These calculated values have been blurred a little, so none is exact.

Result for the oxygen–hydrogen complex (O_{N}–H_{i}) in beta-Si3N4 (remark: the host may rearrange around O_N–H_i(-4); some electrons of O_N–H_i(-4) may be the host's own; O_N–H_i(-4) may not be converged), approximate r2SCAN level, transition level above valence band (-2/-4): about 4.50 eV.
For a system consisting of the fluorine–titanium complex (FO–TiMg) in rock-salt MgO, the approximate PBE0 transition level above valence band (+3/+2) is about 2.83 eV.
The value we adopt for the approximate PBE0 transition level above valence band (0/-2) of the oxygen–yttrium complex (OF–YCa) in cubic calcium fluoride CaF2 (Fm-3m, #225) (remark: the host may rearrange around O_F–Y_Ca(-2)) is about 9.27 eV.
Checked the approximate r2SCAN transition level above valence band (+2/+1) for interstitial H next to interstitial O in hexagonal La2O3 (P-3m1) and got about -0.3 eV.
With exchange and correlation described by approximate HSE06, the transition level above valence band (0/-1) for Al on Zr's site next to Si on Zr's site in monoclinic ZrO2 (P21/c) is 0.96 eV.
For the transition level above valence band (+2/+1) for F on O's site next to a vacancy of Al in α-Al2O3 (R-3c) (remark: the host may rearrange around F_O–v_Al(+2); the host may rearrange around F_O–v_Al(+1)), the approximate PBE0 value is 1.6 eV.
For the calcium–vacancy complex (CaY–VO) in bixbyite Y2O3, the approximate HSE06 transition level above valence band (0/-1) is about 4.71 eV.
Approximate PBE0 | Li on Ga's site next to interstitial Li in beta-Ga2O3 (C2/m) | transition level above valence band (+1/0) | 1.30 eV
The short answer is that the approximate HSE06 transition level above valence band (+1/-1) for the yttrium–hydrogen complex (Y_{Al}–H_{i}) in wurtzite AlN is about 3.62 eV.
The approximate HSE06 result for the transition level above valence band (+2/0) of the chlorine–gallium complex (ClTe–GaCd) in zinc-blende CdTe is about 0.50 eV.
The short answer is that the approximate HSE06 transition level above valence band (+2/0) for F on O's site next to interstitial H in rhombohedral LaAlO3 (R-3c) is about 3.8 eV.
In the case of a defect pair of a silicon-on-carbon antisite and vanadium at the silicon position in 4H-SiC, the transition level above valence band (+1/0) from approximate HSE06 is 1.53 eV.
Entry for the sulfur–fluorine complex (S_{C}–F_{i}) in 4H-SiC (P63mc, #186): approximate HSE06 transition level above valence band (+3/+1) = 0.0 eV.
The approximate HSE06 transition level above valence band (0/-1) for the calcium–calcium complex (CaAl–CaAl) in wurtzite AlN (P63mc, #186) is about 0.7 eV.
With approximate HSE06, the transition level above valence band (+2/0) for the carbon–vacancy complex (CO–VO) in ferroelectric orthorhombic HfO2 is 2.6 eV.
The short answer is that the approximate PBE0 transition level above valence band (0/-2) for the fluorine–nitrogen complex (FO–NO) in tetragonal HfSiO4 (I41/amd, #141) (remark: the host may rearrange around F_O–N_O(-2)) is about 6.44 eV.
Within the approximate r2SCAN approximation, the transition level above valence band (0/-1) for the scandium–tantalum complex (ScHf–TaHf) in ferroelectric orthorhombic HfO2 takes the value 4.0 eV.
